Learned estimates of DFT results for possibly hypothetical materials (not simulated directly):

Crystal  Space group  Functional  Remark  Result
amorphous 85.1TiO2–14.9Nb2O5 (mol%)  -  ML-r²SCAN  a learned potential made the glass  dielectric constant κ (static) 30.4
FeS2 (100) grown on InGaO3 (0001)  -  ML-r2SCAN+rVV10  this method failed a lab check  interface separation energy 1.13 J m⁻²
Sc4N5  I4/m  ML-PBEsol  -  bulk modulus B_0 181 GPa
amorphous Se59B41 oxynitride with 58% N  -  ML-r2SCAN+rVV10  a learned potential made the glass  modulus of elasticity 45.3 GPa